# Values estimated by a neural network for real and hypothetical materials

C12H8Bi4NiO2 (P2_1/c, No. 14) was studied in ML-HSE06, where its predicted E_g (direct) equals 1.48 eV.

CoH3OsC5BrF6 (C2/c, No. 15) was studied in ML-r2SCAN+rVV10, where its predicted E_g (direct) equals 1.69 eV.

Within ML-r2SCAN, Ni6MoO6Cl6 (R-3, No. 148) is found to have a predicted E_g (direct) of 1.64 eV.

Within ML-r2SCAN+rVV10, Ti4H16NiGe11O3 (C2/c, No. 15) is found to have a predicted E_g (direct) of 0.53 eV.

Within ML-HSE06, CdSc2S4 (Cmcm, No. 63) is found to have a predicted E_g (direct) of 2.25 eV.

Ca2NiTeO6 (I4/m, No. 87) was studied in ML-r2SCAN+U, where its predicted E_g (direct) equals 3.26 eV.

Cs2CeI6 (R-3) was studied in ML-r2SCAN+rVV10, where its predicted E_g (direct) equals 1.07 eV.

Within ML-HSE06, Ga3O4F (Cc) is found to have a predicted E_g (direct) of 4.32 eV.

Within ML-r2SCAN+rVV10, Ac3La2Ni2P3Se8 (C2/c, No. 15) is found to have a predicted E_g (direct) of 0.83 eV.

Within ML-HSE06, Ba2ZnB6O12 (P-1, No. 2) is found to have a predicted E_g (direct) of 6.42 eV.

Within ML-r2SCAN+rVV10, K2Na3TlI6 (C2/m, No. 12) is found to have a predicted E_g (direct) of 3.80 eV.

Na8GaFeIr2O12 (C2, No. 5) was studied in ML-HSE06, where its predicted E_g (direct) equals 1.38 eV.